ML estimates for possibly hypothetical materials (not calculations)

formula & method & remark & θ$_c$ [°] \\
\hline
layered boron nitride-structured BN (0001)–Bi (0001) interface & ML-r2SCAN+rVV10 & this method failed a lab check & 99 \\
Tl(0001) on CaTiO3(100) (orthorhombic perovskite structure) & ML-r2SCAN+rVV10 & this method failed a lab check & 83 \\
BaF$_2$ (111)–Ta (110) interface & ML-r2SCAN+rVV10 & this method failed a lab check & 139 \\
Mo$_5$Si$_3$ (101)–Sb (0001) interface & ML-r2SCAN+rVV10 & this method failed a lab check & 0 \\
Al-terminated AlB$_2$ (10$\bar{1}$4)–V (110) interface & ML-r2SCAN+rVV10 & this method failed a lab check & 65 \\
Ta$_2$O$_5$ (100)–Pb (001) interface & ML-r2SCAN+rVV10 & this method failed a lab check & 98 \\
Y-terminated YB$_2$ (11$\bar{2}$1)–Sc (0001) interface & ML-r2SCAN+rVV10 & this method failed a lab check & 50 \\
Al3Sc(111) on WSi2(110) (molybdenum disilicide structure) & ML-r2SCAN+rVV10 & this method failed a lab check & 10 \\
KMgF$_3$ (110)–RuAl (110) interface & ML-r2SCAN+rVV10 & this method failed a lab check & 140 \\
rutile-structured SiO$_2$ (110)–NiAl (110) interface & ML-r2SCAN+rVV10 & this method failed a lab check & 123 \\
AlN (10$\bar{1}$0)–Ni (111) interface & ML-r2SCAN+rVV10 & this method failed a lab check & 88 \\
ZnF$_2$ (110)–Co (0001) interface & ML-r2SCAN+rVV10 & this method failed a lab check & 134 \\
Li$_2$O (111)–Na (110) interface & ML-r2SCAN+rVV10 & this method failed a lab check & 99 \\
MgF$_2$ (110)–Ag (111) interface & ML-r2SCAN+rVV10 & this method failed a lab check & 127 \\
PtCoO$_2$ (11$\bar{2}$0)–K (110) interface & ML-r2SCAN+rVV10 & this method failed a lab check & 0 \\
LiTaO$_3$ (11$\bar{2}$0)–Hf (0001) interface & ML-r2SCAN+rVV10 & this method failed a lab check & 74 \\